Machine-learning estimates, not calculations

estimated r2SCAN meta-GGA run on Hf1 O2 [P2_1/c], diffusion of the B_{Hf}-v_{Hf} complex, monoclinic, q = -5 finished: migration barrier = 2.67 eV
ML-predicted HSE06 hybrid DFT run on 4H-SiC [P63mc], Cl on C's site next to interstitial Fe finished: pairing energy (Cl_{C}′ + Fe_{i}^{×} ⇌ (Cl_{C}–Fe_{i})′, positive if bound) = 1.06 eV
estimated HSE06 hybrid DFT run on α-GaN, selenium-on-nitrogen substitution paired with a fluorine-on-nitrogen substitution (SeN–FN) finished: pairing energy (neutral defects, positive if bound) = 0.71 eV
estimated HSE06 hybrid DFT run on wurtzite ZnO [P63mc], Ca on Zn's site next to Nb on Zn's site finished: pairing energy (Ca_{Zn}^{×} + Nb_{Zn}^{••} ⇌ (Ca_{Zn}–Nb_{Zn})^{••}, positive if bound) = 0.13 eV
ML-estimated HSE06 hybrid DFT run on zinc-blende GaP [F-43m], Zr on Ga's site next to interstitial C finished: pairing energy (Zr_{Ga}^{•} + C_{i}′ ⇌ (Zr_{Ga}–C_{i})^{×}, positive if bound) = 1.19 eV
ML-estimated HSE06 hybrid DFT run on fluorite CaF2, titanium-on-calcium substitution paired with an oxygen-on-fluorine substitution (TiCa–OF) finished: pairing energy (O_{F}^{×} + Ti_{Ca}^{••} ⇌ (O_{F}–Ti_{Ca})^{••}, positive if bound) = 0.56 eV
ML-r2SCAN meta-GGA run on O2 Zr1 [P4_2/nmc], interstitial gold (Au_{i}) diffusion, tetragonal, q = +3 finished: migration barrier = 2.16 eV
ML-HSE06 hybrid DFT run on cubic diamond (C), beryllium in an interstitial position paired with oxygen on a lattice site (Be_{i}–O_{C}) finished: pairing energy (O_{C}^{•} + Be_{i}^{•} ⇌ (O_{C}–Be_{i})^{••}, positive if bound) = 0.72 eV
ML-estimated HSE06 hybrid DFT run on rhombohedral LaAlO3, fluorine-on-oxygen substitution paired with a carbon-on-oxygen substitution (FO–CO) finished: pairing energy (neutral defects, positive if bound) = 2.76 eV
ML-estimated HSE06 hybrid DFT run on diamond-cubic Ge, copper in an interstitial position paired with beryllium on a lattice site (Cu_{i}–Be_{Ge}) finished: pairing energy (Be_{Ge}′′ + Cu_{i}^{•} ⇌ (Be_{Ge}–Cu_{i})′, positive if bound) = 0.77 eV
surrogate HSE06 hybrid DFT run on α-quartz SiO2, zinc-on-silicon substitution paired with silicon on the oxygen site (ZnSi–SiO) finished: pairing energy (Si_{O}^{••} + Zn_{Si}′ ⇌ (Si_{O}–Zn_{Si})^{•}, positive if bound) = 7.13 eV
ML-estimated HSE06 hybrid DFT run on zinc-blende GaAs [F-43m], As on Ga's site next to interstitial F finished: pairing energy (As_{Ga}^{••} + F_{i}′ ⇌ (As_{Ga}–F_{i})^{•}, positive if bound) = 0.87 eV
ML-estimated HSE06 hybrid DFT run on cubic Sc2O3 [Ia-3], Nb on Sc's site next to interstitial Na finished: pairing energy (Nb_{Sc}′ + Na_{i}^{•} ⇌ (Nb_{Sc}–Na_{i})^{×}, positive if bound) = 0.64 eV
ML-estimated HSE06 hybrid DFT run on α-Al2O3 [R-3c], tungsten-on-aluminum substitution paired with an arsenic-on-aluminum substitution (WAl–AsAl) finished: pairing energy (As_{Al}′′ + W_{Al}′′ ⇌ (As_{Al}–W_{Al})′′′′, positive if bound) = 0.1 eV
ML-predicted HSE06 hybrid DFT run on wurtzite AlN, calcium-on-aluminum substitution paired with aluminum on the nitrogen site (CaAl–AlN) (remark: shallow levels aren't counted) finished: transition level ε(-1/-2) measured from the VBM = 4.74 eV
ML-estimated r2SCAN meta-GGA run on Si [Fd-3m], interstitial gold (Au_{i}) diffusion, diamond-cubic, q = -1 finished: migration barrier = 0.58 eV
ML-HSE06 hybrid DFT run on monoclinic Ga2O3, native gallium interstitial paired with a strontium-on-gallium substitution (Ga_{i}–Sr_{Ga}) finished: pairing energy (neutral defects, positive if bound) = 4.05 eV
ML-predicted HSE06 hybrid DFT run on rutile GeO2 [P42/mnm], Na on Ge's site next to Nb on Ge's site finished: pairing energy (Fermi energy at the conduction band edge, positive if bound) = 1.55 eV
estimated HSE06 hybrid DFT run on zinc-blende GaSb, missing gallium atom paired with a carbon-on-gallium substitution (VGa–CGa) finished: pairing energy (C_{Ga}^{•} + v_{Ga}′′ ⇌ (C_{Ga}–v_{Ga})′, positive if bound) = 0.67 eV
ML-HSE06 hybrid DFT run on anatase TiO2 [I41/amd], interstitial Cu next to interstitial O finished: pairing energy (Cu_{i}^{••} + O_{i}^{••} ⇌ (Cu_{i}–O_{i})^{••••}, positive if bound) = -0.27 eV
ML-estimated HSE06 hybrid DFT run on cubic Y2O3, lithium-on-yttrium substitution paired with a hafnium-on-yttrium substitution (LiY–HfY) finished: pairing energy (Hf_{Y}^{•} + Li_{Y}^{•} ⇌ (Hf_{Y}–Li_{Y})^{••}, positive if bound) = 0.09 eV
ML-predicted HSE06 hybrid DFT run on beta-Si3N4 [P63/m], Ag on Si's site next to Zr on Si's site finished: pairing energy (Ag_{Si}′′ + Zr_{Si}^{×} ⇌ (Ag_{Si}–Zr_{Si})′′, positive if bound) = 0.34 eV
ML-estimated HSE06 hybrid DFT run on sinoite (Si2N2O), missing silicon atom paired with nitrogen on the oxygen site (VSi–NO) finished: pairing energy (Fermi energy at the valence band edge, positive if bound) = 3.54 eV